Within ML-r2SCAN+rVV10, Ga5Ge5Se76Zn14 glass (remark: a learned potential made the glass) is found to have a formation energy E_f of -0.23 eV atom⁻¹.

Within ML-r²SCAN, Y2Nb2Al6Ru3O25 (P-4m2) is found to have a K_0 of 221 GPa.

H vacancy in Na2Sn(NH2)6 (R-3) was studied in ML-HSE06 (remark: further charges may be stable), where its acceptor level (0/1-) above E_v equals 2.77 eV.

Within ML-HSE06 + SOC, the In0.8125Al0.1875As0.625P0.375/Mg0.875Cd0.125Se heterojunction, strained to InP (001) (remark: this method failed a lab check) is found to have a valence band offset of In0.8125Al0.1875As0.625P0.375 with respect to Cd0.125Mg0.875Se of 1.44 eV.

the Ca (110)/Cs2PtC2 (10-10) interface was studied in ML-r2SCAN+rVV10 with HSE06 band edges (remark: this method failed a lab check), where its n-SBH equals 0.44 eV.

Ba2CaC6O6Nb6 (R-3) was studied in ML-r²SCAN, where its estimated E_gap equals 0.05 eV.

Within ML-r2SCAN+rVV10, Si0.65Ta0.28Te0.07OxNy glass (N/(N+O) = 0.15) (remark: a learned potential made the glass) is found to have a mass density ρ_m of 4.29 g cm⁻³.

Bi2S2Se (P-3m1) was studied in ML-HSE06, where its high-frequency relative permittivity equals 12.3.